Estimated by a model fitted to DFT

crystal; theory; remark; ideal work of separation [J/m²]
LaS(100)/NbFeSb(100); surrogate r2SCAN+rVV10; this method failed a lab check: work of separation; 2.18
ScGe(001)/Sb(0001); surrogate r2SCAN+rVV10; -; 0.83
Ru(10-11)/CaO(100); surrogate r2SCAN+rVV10; this method failed a lab check: work of separation; 1.11
CoSn(0001)/MgMoN₂(10-10); surrogate r2SCAN+rVV10; this method failed a lab check: work of separation; 1.96